{"compound": "shandite Co₃InS₂Sn", "system": "point defect F_S", "method": "ML-r²SCAN with HSE06 band edges", "remark": "further charges may be stable", "donor level (0/+) above Ev [eV]": 0.49}
{"compound": "F₇LaRa₂", "space_group": "No. 62", "method": "ML-r²SCAN+U", "estimated bandgap [eV]": 6.87}
{"compound": "a-Si₀.₈₃Y₀.₁₁Ti₀.₀₆O₁.₆₄₁N₀.₂₀₃", "method": "an ML model of a learned potential", "mass per unit volume [g/cm^3]": 2.64}
{"compound": "Ba₂CuN₂ (101) surface", "space_group": "No. 139", "method": "an ML model of the study of adsorption in HSE06+D4 (starting from r²SCAN+rVV10's structures)", "S adsorption energy (HSE06+D4) [eV]": -2.12}
{"compound": "CTiZr", "space_group": "No. 8", "method": "ML-DFT (r2SCAN)", "compression modulus [GPa]": 133}
{"compound": "Pd₃Sn (110)/Cu₃NbSe₄ (110) contact", "method": "ML-r²SCAN+rVV10 with HSE06 band edges", "remark": "this method failed a lab check", "n-SBH [eV]": 1.02}
{"compound": "ZnIn₂Se₄ (100) on a BaSnO₃ (110) substrate", "method": "ML-r²SCAN+rVV10", "remark": "this method failed a lab check", "interface separation energy [J m-2]": 0.79}
{"compound": "La3SbO7", "space_group": "Cmcm", "system": "La and Sb on each other's sites, charge: 0", "method": "ML-DFT (r2SCAN)", "energy cost of swapping two nearby atoms [eV]": 2.71}
{"compound": "GaTiN", "space_group": "R-3m", "method": "ML-DFT (r2SCAN)", "unscreened plasma frequency [eV]": 4.24}
{"compound": "amorphous As43Te57", "method": "ML-r²SCAN+rVV10", "remark": "a learned potential made the glass", "density (d) [g/cm^3]": 5.39}
{"compound": "amorphous Pb56P44 oxynitride with 43% N", "method": "ML-r²SCAN with HSE06's shift", "remark": "a learned potential made the glass; this method failed a lab check", "estimated Tauc gap energy ET [eV]": 3.18}
{"compound": "VMo2C2", "space_group": "R-3m", "method": "ML-r²SCAN+rVV10", "estimated bandgap [eV]": 0.00}